Estimates, from a fitted model

ML-estimated melting point T_m [K]
PdBr: 759
Na3Ca3PN2: 1306
CeC: 2133
Al$_{2}$Ge (space group Fm$\bar{3}$m): 899
Cu0.2Ni0.8O: 1868
Tl2SnAs2O6: 891
Nb3S4: 1737
AgGaCl4: 464